glassy GeSiTeSe (atomic ratio Ge:Si:Te:Se = 40:26:17:17) by ML-HSE (remark: a learned potential made the glass) -> predicted electronic gap not counting tail states 1.58 eV
glassy AsSbSeS (atomic ratio As:Sb:Se:S = 16:22:16:46) by ML-r²SCAN+D3 (remark: a learned potential made the glass) -> predicted electronic gap not counting tail states 1.73 eV
amorphous Si48Ta30Sc22 oxynitride with 25% N by ML-HSE (remark: a learned potential made the glass) -> predicted E_gap (incl. tail states) 3.85 eV
glassy AsSeS (atomic ratio As:Se:S = 9:78:13) by ML-r²SCAN+D3 (remark: a learned potential made the glass) -> predicted electronic gap not counting tail states 1.67 eV
amorphous Al58Sr27Si15 oxide by ML-r²SCAN (remark: a learned potential made the glass) -> predicted E_gap (incl. tail states) 4.08 eV
amorphous As31Sb16Ge15Te28Se10 by ML-HSE (remark: a learned potential made the glass) -> predicted electronic gap not counting tail states 1.42 eV
amorphous As22Se66Te12 by ML-r²SCAN+D3 (remark: a learned potential made the glass) -> predicted electronic gap not counting tail states 1.42 eV
glassy Si–Mg–Sr–O–N (27.2 at.% Si, 11.3 at.% Mg, 3.3 at.% Sr, 36.7 at.% O and 21.5 at.% N) by ML-r²SCAN (remark: a learned potential made the glass) -> predicted E_gap (incl. tail states) 3.36 eV
amorphous As39Se50Te11 by ML-HSE (remark: a learned potential made the glass) -> predicted electronic gap not counting tail states 1.97 eV
glassy Al–Mg–Ta–O (22.8 at.% Al, 14.9 at.% Mg, 3.7 at.% Ta and 58.5 at.% O) by ML-HSE (remark: a learned potential made the glass) -> predicted E_gap (incl. tail states) 5.07 eV
amorphous Sb19As5Te34S42 by ML-r²SCAN+D3 (remark: a learned potential made the glass) -> predicted electronic gap not counting tail states 1.14 eV
glassy Si–Ta–La–O (25.5 at.% Si, 4.3 at.% Ta, 3.3 at.% La and 66.8 at.% O) by ML-HSE (remark: a learned potential made the glass) -> predicted E_gap (incl. tail states) 5.49 eV